Estimated by a model fitted to DFT

| formula | symmetry | case | method | result |
|---|---|---|---|---|
| TiO2 | - | +3 state of Fe on interstitial sites, rutile | ML-r2SCAN | migration barrier 1.3 eV |
| SiC | - | Ca(i) with charge +2, 3C | ML-HSE06 | rate-limiting migration barrier 2.07 eV |
| C | Fd-3m | Ti hopping via vacancies, diamond-cubic, on C's site, paired with a vacancy of C, charge 0 | surrogate r2SCAN | long-range migration barrier 8.49 eV |
| TiN | Fm-3m | Ti-site Sr with an adjacent Ti vacancy, rock-salt | estimated r2SCAN | rate-limiting migration barrier 3.77 eV |
| ZrO2 | P21/c | interstitial Zn diffusion, monoclinic, charge +2 | ML-HSE06 | long-range migration barrier 2.14 eV |
| Si3N4 | - | I(i) carrying total charge +3, β-phase | ML-predicted HSE06 | migration enthalpy 0.68 eV |
| SiO2 | P3221 | interstitial Zr diffusion, α-quartz, charge +4 | ML-HSE06 | rate-limiting migration barrier 1.01 eV |
| Si | Fd-3m | As in interstitial configuration in charge state 0, diamond-cubic | surrogate HSE06 | migration barrier 0.38 eV |
| ZnTe | - | interstitial Cr atom [+2], zinc-blende | ML-r2SCAN | migration barrier 0.68 eV |
| Ge | - | Na_Ge bound to a nearest-neighbour Ge vacancy, q = -1, diamond-cubic | estimated r2SCAN | hopping barrier for long-range diffusion 1.86 eV |
| wurtzite AlN | - | Sb_int, q = +3 | ML-predicted HSE06 | energy barrier for diffusion (excluding formation) 2.01 eV |
| GaSb | - | Co atom at an interstitial site in charge state +2, zinc-blende | ML-r2SCAN | rate-limiting migration barrier 0.45 eV |